Crystal & Method & Remark & W$_{sep}$ [J m-2] \\
\hline
MgCN$_2$ (01$\bar{1}$2) with an YPO$_4$ (110) overlayer & ML-r²SCAN+rVV10 & this method failed a lab check & 0.8 \\
AlInN$_2$ (010) [wurtzite (10-10)] with a Pt$_2$Si$_3$ (0001) overlayer & ML-r²SCAN+rVV10 & this method failed a lab check & 2.8 \\
P-3m1 MgCl2(0001) on Pm-3m LuMg(111) & ML-r²SCAN+rVV10 & this method failed a lab check & 0.4 \\
Fe$_3$Al (110) with an YNi$_2$ (100) overlayer & ML-r²SCAN+rVV10 & this method failed a lab check & 3.5 \\
La$_2$O$_2$S (0001) with a MgO$_2$H$_2$ (0001) overlayer & ML-r²SCAN+rVV10 & this method failed a lab check & 0.6 \\
hexagonal GaN (11$\bar{2}$0) with a GaP (110) overlayer & ML-r²SCAN+rVV10 & this method failed a lab check & 1.2 \\
hexagonal BN (0001) with a Li (110) overlayer & ML-r²SCAN+rVV10 & this method failed a lab check & 0.2 \\
Hf$_5$Si$_3$ (10$\bar{1}$1) with a VTc (110) overlayer & ML-r²SCAN+rVV10 & this method failed a lab check & 4.3 \\
P63/m Si3N4(10-10) on P21/m ZrS3(001) & ML-r²SCAN+rVV10 & this method failed a lab check & 0.6 \\
B$_{13}$C$_2$ (0001) with a CeO$_2$ (110) overlayer & ML-r²SCAN+rVV10 & this method failed a lab check & 3.1 \\
HfN (100) with an AlP (100) overlayer & ML-r²SCAN+rVV10 & this method failed a lab check & 2.0 \\
LaSeF (10$\bar{1}$0) with a Mg (10$\bar{1}$1) overlayer & ML-r²SCAN+rVV10 & this method failed a lab check & 0.6 \\
P21/c Ca3WO6(010) on Pnma SrHfO3(001) & ML-r²SCAN+rVV10 & this method failed a lab check & 2.9 \\
P63/mmc GaS(0001) on Fd-3m Ge(110), fit 2 & ML-r²SCAN+rVV10 & this method failed a lab check & 0.2 \\
AlGaN$_2$ (100) [wurtzite (11-20)] with an In$_6$S$_7$ (001) overlayer & ML-r²SCAN+rVV10 & this method failed a lab check & 1.1 \\
rhombohedral InSe (0001) with a hexagonal MoTe$_2$ (0001) overlayer, lattice match 2 & ML-r²SCAN+rVV10 & this method failed a lab check & 0.3 \\